Approximate values: calculated results with some random noise added.

Approximate HSE06+SOC conduction band offset Ec(Cd0.875Mg0.125Te) − Ec(Cd0.75Mg0.25Te) for Cd0.75Mg0.25Te/Cd0.875Mg0.125Te on CdTe(001): -0.20 eV.
The approximate r²SCAN number for the lowest energy found relative to the nearest-neighbour configuration for defects 4.81 Å apart in charge state +2 of a pair made of a missing O atom and Ge replacing Zr (v_{O}–Ge_{Zr}) in monoclinic zirconia (P21/c) is about 0.8 eV.
Note that the approximate HSE Eb (positive means attraction) for F_{O}^+1 + Ti_{Al}^0 → (F_{O}-Ti_{Al})^+1 for a pair made of Ti replacing Al and F replacing O (Ti_{Al}–F_{O}) in alpha-alumina is about 0.52 eV.
Density functional theory with approximate r²SCAN+rVV10 with HSE06 band edges puts the valence band offset Ev(HfNCl) − Ev(GaSe) for a GaSe/HfNCl heterobilayer (remark: this method failed a lab check: barrier for holes) at -1.4 eV.
The approximate r²SCAN functional places the grain boundary segregation energy for the lowest-energy site for H solute in Au at 500 K at about -0.44 eV.
